Crystal	Method	Remark	Ec − EF at the interface [eV]
IrO₂(110)–1L-PtSe₂ interface	ML-r²SCAN+rVV10 with HSE06 band edges	this method failed a lab check	1.06
Au(100)–1L-Bi₂Te₃ interface	ML-r²SCAN+rVV10 with HSE06 band edges	this method failed a lab check	-0.60
monolayer WSSe (S side down) on In(101)	ML-r²SCAN+rVV10 with HSE06 band edges	this method failed a lab check	0.25
V(110)–1L-PdS₂ interface	ML-r²SCAN+rVV10 with HSE06 band edges	this method failed a lab check	1.26
monolayer PtS2 on Ag(110)	ML-r²SCAN+rVV10 with HSE06 band edges	this method failed a lab check	0.77
Au(100)–1L-WSi₂N₄ interface	ML-r²SCAN+rVV10 with HSE06 band edges	this method failed a lab check	1.48
Cu₃Au(111)–1L-PtSe₂ interface	ML-r²SCAN+rVV10 with HSE06 band edges	this method failed a lab check	0.87
NbS₂–1L-GaSe interface	ML-r²SCAN+rVV10 with HSE06 band edges	this method failed a lab check	2.46
Cu(111)–1L-ZrS₂ interface	ML-r²SCAN+rVV10 with HSE06 band edges	this method failed a lab check	0.33
Cr(110)–1L-Bi₂Te₃ interface	ML-r²SCAN+rVV10 with HSE06 band edges	this method failed a lab check	-0.68
LiSi₂(111)–1L-Bi₂Se₃ interface	ML-r²SCAN+rVV10 with HSE06 band edges	this method failed a lab check	-0.80
monolayer SnS2 on ZrC(100)	ML-r²SCAN+rVV10 with HSE06 band edges	this method failed a lab check	0.14
monolayer HfSe2 on MoSi2(110)	ML-r²SCAN+rVV10 with HSE06 band edges	this method failed a lab check	0.22
Cd(0001)–1L-Bi₂Te₃ interface	ML-r²SCAN+rVV10 with HSE06 band edges	this method failed a lab check	-0.80
Re(0001)–1L-SnS interface	ML-r²SCAN+rVV10 with HSE06 band edges	this method failed a lab check	0.91
TaN(100)–1L-antimonene interface	ML-r²SCAN+rVV10 with HSE06 band edges	this method failed a lab check	0.77